Estimated by a model fitted to DFT

According to ML-HSE06 hybrid DFT, a pair made of a C dopant on an O site and interstitial Be in monoclinic HfO2 has an Eb (positive if bound) for EF = Ev + Eg/2 of 2.09 eV.
At the ML-HSE06 hybrid DFT level, a pair made of a P dopant on a C site and a S dopant on a C site in zinc-blende SiC (remark: shallow levels aren't counted) shows a (+/2+) thermodynamic transition level above the valence band edge of 2.02 eV.